solid solution of bromine in copper at a temperature of 500 K
functional: ML-r2SCAN
ΔG_seg (bulk → GB): -1.15 eV

glassy Si₀.₇₄B₀.₂₆O₁.₇₀₇N₀.₁₀₉
functional: ML-r²SCAN+rVV10
remark: a learned potential made the glass
formation energy per atom: -2.73 eV atom⁻¹

ErBiRuO₅ (P4mm)
functional: ML-r²SCAN+rVV10
modulus of elasticity in shear: 54 GPa

Zn0.5Mg0.5S/In0.4375Ga0.5625As on AlAs0.0625Sb0.9375(110)
functional: ML-HSE06 + spin-orbit coupling
remark: this method failed a lab check
valence band offset (Zn₀.₅Mg₀.₅S relative to In₀.₄₃₇₅Ga₀.₅₆₂₅As): -1.54 eV